{"formula": "Mg15SnBi6Te19S6 (100) surface", "sg": "I-4", "xc": "ML-DFT (r2SCAN)", "ionization potential [eV]": 5.10}
{"formula": "BeGa2SiN4 (100) surface", "sg": "I-42m", "xc": "ML-DFT (r2SCAN)", "ionization potential [eV]": 5.54}
{"formula": "Zn3BeTe4 (102) surface", "sg": "I-42m", "xc": "ML-r2SCAN+rVV10", "ionization potential [eV]": 5.45}
{"formula": "NaRbSc2O4 (010) surface", "sg": "Pc", "xc": "ML-r2SCAN+rVV10", "ionization potential [eV]": 4.26}
{"formula": "Ca4MgO5 (130) surface", "sg": "I4", "xc": "ML-DFT (r2SCAN)", "ionization potential [eV]": 4.26}
{"formula": "AgZn2AlSe4 (100) surface", "sg": "I-42m", "xc": "ML-DFT (r2SCAN)", "ionization potential [eV]": 5.95}
{"formula": "CuHgGaTe3", "sg": "Cc", "case": "(010) surface", "xc": "ML-r2SCAN+rVV10", "ionization potential [eV]": 4.88}
{"formula": "Sr5V2N6 (10-1) surface", "sg": "C2/c", "xc": "ML-DFT (r2SCAN)", "ionization potential [eV]": 1.90}
{"formula": "Rb7Cu7O12(O2)2 (110) surface", "sg": "C2/m", "xc": "ML-r2SCAN+U", "ionization potential [eV]": 4.38}
{"formula": "SrAl2Br8", "sg": "C2/m", "case": "(110) surface", "xc": "ML-r2SCAN+rVV10", "ionization potential [eV]": 7.62}
{"formula": "Si3As3P (100) surface", "sg": "I213", "xc": "ML-r2SCAN+rVV10", "ionization potential [eV]": 5.23}
{"formula": "Ni2Mn3O8 (20-3) surface", "sg": "C2/m", "xc": "ML-DFT (r2SCAN)", "ionization potential [eV]": 6.27}
{"formula": "Fr2Sc4O7 (100) surface", "sg": "P21/c", "xc": "ML-r2SCAN+rVV10", "ionization potential [eV]": 3.03}
{"formula": "Y2SnSe4 (20-1) surface", "sg": "C2/m", "xc": "ML-r2SCAN+rVV10", "ionization potential [eV]": 4.92}
{"formula": "EuCl2 (210) surface", "sg": "Pca21", "xc": "ML-r2SCAN+rVV10", "ionization potential [eV]": 3.08}
{"formula": "Be3CdTe4", "sg": "P-43m", "case": "(100) surface", "xc": "ML-DFT (r2SCAN)", "ionization potential [eV]": 5.44}
{"formula": "FeGeO3", "sg": "P-1", "case": "(10-1) surface", "xc": "ML-DFT (r2SCAN)", "ionization potential [eV]": 4.41}
{"formula": "BeInSbTe (11-20) surface", "sg": "R3m", "xc": "ML-r2SCAN+rVV10", "ionization potential [eV]": 4.95}
{"formula": "Rb2Hf3O6(O2)", "sg": "Cmcm", "case": "(010) facet", "xc": "ML-DFT (r2SCAN)", "ionization potential [eV]": 3.23}
{"formula": "CdIn2As2I2 (010) surface", "sg": "Pmn21", "xc": "ML-r2SCAN+rVV10", "ionization potential [eV]": 5.84}
{"formula": "CsRb4SnP3 (10-1) surface", "sg": "C2/m", "xc": "ML-DFT (r2SCAN)", "ionization potential [eV]": 1.93}
{"formula": "La3MoO7", "sg": "P212121", "case": "(101) surface", "xc": "ML-DFT (r2SCAN)", "ionization potential [eV]": 3.65}
{"formula": "Gd2US5 (001) surface", "sg": "Pnma", "xc": "ML-DFT (r2SCAN)", "ionization potential [eV]": 5.31}
{"formula": "YTaO4", "sg": "I41/a", "case": "(001) surface", "xc": "ML-DFT (r2SCAN)", "ionization potential [eV]": 7.63}
{"formula": "Cs2BaTiSe5 (210) surface", "sg": "Pnma", "xc": "ML-r2SCAN+rVV10", "ionization potential [eV]": 4.13}
{"formula": "La2Sn5S8 (0001) surface", "sg": "P-3m1", "xc": "ML-r2SCAN+rVV10", "ionization potential [eV]": 5.62}
{"formula": "AgNb2PS10", "sg": "C2/c", "case": "(100) surface", "xc": "ML-r2SCAN+rVV10", "ionization potential [eV]": 5.51}
{"formula": "Al2SbAs (010) surface", "sg": "P212121", "xc": "ML-r2SCAN+rVV10", "ionization potential [eV]": 5.33}
{"formula": "SiSn2O6 (311) surface", "sg": "Pbcn", "xc": "ML-DFT (r2SCAN)", "ionization potential [eV]": 7.38}
{"formula": "YInO3 (01-12) surface", "sg": "R-3c", "xc": "ML-r2SCAN+rVV10", "ionization potential [eV]": 5.53}
{"formula": "B5As3S3 (010) surface", "sg": "Pna21", "xc": "ML-r2SCAN+rVV10", "ionization potential [eV]": 5.42}
{"formula": "YNp2O6 (011) surface", "sg": "P-1", "xc": "ML-r2SCAN+U+rVV10", "ionization potential [eV]": 5.43}